Crystal & Symmetry & Method & Remark & top zone-centre optical mode [cm-1] \\
\hline
SrCo$_{2}$Ge$_{2}$ & I4/mmm, tetragonal & ML-DFT (r2SCAN) & without LO-TO splitting & 271 \\
Tb3ONSe2 & C2/m & ML-DFT (r2SCAN) & without LO-TO splitting & 634 \\
Pt5BaS6 & C2/c & ML-DFT (r2SCAN) & without LO-TO splitting & 454 \\
K$_{6}$H$_{4}$PdPtN$_{2}$O$_{6}$ & I4$_{1}$/a, tetragonal & ML-DFT (r2SCAN) & without LO-TO splitting & 3394 \\
NaTlSiF$_{6}$ & P312, trigonal & ML-DFT (r2SCAN) & without LO-TO splitting & 686 \\
Cr$_{3}$BO$_{6}$ & R3, rhombohedral & ML-r²SCAN+U & without LO-TO splitting & 932 \\
Ti$_{2}$Ge & I4/mcm, tetragonal & ML-DFT (r2SCAN) & without LO-TO splitting & 341 \\
CoSnSbF$_{4}$ & Imm2, orthorhombic & ML-r²SCAN+U & without LO-TO splitting & 465 \\
Y2O2Te & I4/mmm & ML-DFT (r2SCAN) & without LO-TO splitting & 510 \\
ZnZr$_{4}$N$_{5}$ & I4/m, tetragonal & ML-DFT (r2SCAN) & without LO-TO splitting & 573 \\
LaLuAs$_{2}$O$_{8}$ & P$\bar{4}$2$_{1}$m, tetragonal & ML-r²SCAN+rVV10 & without LO-TO splitting & 903 \\
Gd$_{2}$Ti$_{2}$O$_{5}$Se$_{2}$ & I4/mmm, tetragonal & ML-r²SCANh & without LO-TO splitting & 881 \\
ScAl$_{7}$O$_{12}$ & R3c, rhombohedral & ML-DFT (r2SCAN) & without LO-TO splitting & 837 \\
AgMnPO4 & P-1 & ML-r²SCAN+U & without LO-TO splitting & 1075 \\
MgSnF$_{4}$ & P$\bar{1}$, triclinic & ML-DFT (r2SCAN) & without LO-TO splitting & 506 \\
Cd$_{4}$Te$_{3}$Se & Pmn2$_{1}$, orthorhombic & ML-DFT (r2SCAN) & without LO-TO splitting & 178 \\